According to ML-r2SCAN+SOC, Sr<sub>2</sub>AlPoAuF<sub>10</sub> (space group No. 139) has a spin-splitting coefficient α for conduction electrons of 0.0000 eV Å.
At the ML-r2SCAN+SOC level, Ca<sub>2</sub>Sr<sub>3</sub>Ba<sub>10</sub>H<sub>30</sub> (space group No. 146) shows a spin-splitting coefficient α for conduction electrons of 0.0780 eV Å.
At the ML-r2SCAN+SOC level, SnF<sub>4</sub> (space group No. 141) shows a spin-splitting coefficient α for conduction electrons of 0.0000 eV Å.
At the ML-r2SCAN+SOC level, ZrNa<sub>2</sub>Sb<sub>2</sub>O<sub>6</sub> (space group No. 12) shows a spin-splitting coefficient α for conduction electrons of 0.0000 eV Å.
According to ML-r2SCAN+SOC, ordered RbBr<sub>0.25</sub>I<sub>0.75</sub> (space group No. 65) has a spin-splitting coefficient α for conduction electrons of 0.0000 eV Å.
At the ML-r2SCAN+SOC level, NbPtYO<sub>6</sub> (space group No. 163) shows a spin-splitting coefficient α for conduction electrons of 0.0000 eV Å.
According to ML-r2SCAN+SOC, rhombohedral AlSmO<sub>3</sub> has a spin-splitting coefficient α for conduction electrons of 0.0000 eV Å.
According to ML-r2SCAN+SOC, IrBa<sub>4</sub>O<sub>6</sub> (space group No. 167) has a spin-splitting coefficient α for conduction electrons of 0.0000 eV Å.
According to ML-r2SCAN+SOC, C14H14N4O4Zn (space group Cc) has a spin-splitting coefficient α for conduction electrons of 0.0517 eV Å.
According to ML-r2SCAN+SOC, VSrRbS<sub>4</sub> (space group No. 11) has a spin-splitting coefficient α for conduction electrons of 0.0000 eV Å.
According to ML-r2SCAN+SOC, Ba<sub>2</sub>Sb<sub>3</sub> (space group No. 14) has a spin-splitting coefficient α for conduction electrons of 0.0000 eV Å.
At the ML-r2SCAN+SOC level, C<sub>3</sub>H<sub>3</sub>RbN<sub>10</sub>O<sub>2</sub> (space group No. 2) shows a spin-splitting coefficient α for conduction electrons of 0.0000 eV Å.
According to ML-r2SCAN+SOC, Ag2HgSnSe2S2 (space group Fmm2) has a spin-splitting coefficient α for conduction electrons of 0.7303 eV Å.
At the ML-r2SCAN+SOC level, Rb2SrF4 (space group Cmcm) shows a spin-splitting coefficient α for conduction electrons of 0.0000 eV Å.
At the ML-r2SCAN+SOC level, Ta<sub>6</sub>Ba<sub>11</sub>S<sub>26</sub> (space group No. 1) shows a spin-splitting coefficient α for conduction electrons of 0.0749 eV Å.
According to ML-r2SCAN+SOC, Sn2Ge2TePbAu2 (space group P-1) has a spin-splitting coefficient α for conduction electrons of 0.0001 eV Å.